* Gd2Bi4O9 [P2_1/m]: ML-BEEF-vdW heat of formation -2.0 eV per atom
* HfTa2Si2 [P4/mbm]: ML-r²SCAN heat of formation -0.7 eV per atom
* Ni2Sb3Se [P-3m1]: ML-r2SCAN+rVV10 heat of formation -0.2 eV per atom
* CrPd6Ag [P4/mmm]: ML-r²SCAN heat of formation -0.1 eV per atom
* NbRhAs2 [Pnma]: ML-r²SCAN heat of formation -0.6 eV per atom
* MgCrRhS4 [Imma]: ML-r²SCAN heat of formation -1.1 eV per atom
* In2SiF6 [I4/m]: ML-r2SCAN+U heat of formation -2.8 eV per atom
* Zr4Zn6Re2Si3 [I4/mmm]: ML-r2SCAN+D4 heat of formation -0.5 eV per atom
* zinc-blende LiCl: ML-r2SCAN+rVV10 heat of formation -2.1 eV per atom
* CaZn2Ga6Ge3N12 [P2_1/c]: ML-r²SCAN heat of formation -0.5 eV per atom
* La5BiS4 [C2/m]: ML-GGA-PBEsol heat of formation -2.0 eV per atom
* LiMn2F7 [C2/c]: ML-r2SCAN+U heat of formation -2.8 eV per atom